# Properties predicted by machine learning

crystal; space group; case; theory; remark; result
amorphous Si37Al35Y28 oxide; -; -; ML-DFT (r2SCAN); a learned potential made the glass; predicted electronic gap counting tail states 4.56 eV
PbCl4·2H2O; Pbcn; -; ML-r2SCAN+rVV10; -; elastic shear modulus 8.1 GPa
Gd on N-terminated diamond(111); -; -; ML-DFT (r2SCAN); -; interface energy 1.48 J/m^2
a-S64Ge29Si7; -; -; ML-r2SCAN+D3; a learned potential made the glass; per-atom formation energy -0.34 eV atom⁻¹
amorphous In56S24Sn20 oxide; -; -; ML-DFT (r2SCAN); a learned potential made the glass; static relative permittivity 12.7
orthopyroxene magnesium metagermanate; -; Sb_Ge; ML-r2SCAN with HSE06 band edges; further charges may be stable; transition level ε(+/0) measured from the VBM 3.45 eV
LuMoN3; P21/m; interstitial H; ML-hybrid DFT (HSE06); further charges may be stable; transition level ε(+/0) measured from the VBM 2.18 eV
BiNbO4 (bismuth orthoniobate); P2/c, #13; Nb_i; ML-DD-RSH-CAM; further charges may be stable; transition level ε(0/-) measured from the VBM 3.51 eV
LaAu6; Immm; -; ML-DFT (r2SCAN); -; E_f -0.43 eV atom⁻¹
Mn3Au; Pm-3n, #223; (221)-oriented surface; ML-DFT (r2SCAN); -; surface energy γ 1.56 J/m^2
La3CuGeTe7; P63, #173; Ge_La, in the growth limit that most favours this defect; ML-r2SCAN+rVV10 with HSE06 band edges; further charges may be stable; energy of defect formation with the Fermi level at the gap centre 0.83 eV
a-In2O3-WO3-HfO2 (16.9 mol% WO3 and 13.6 mol% HfO2, balance In2O3); -; -; ML-r2SCAN+rVV10; a learned potential made the glass; elastic modulus 102 GPa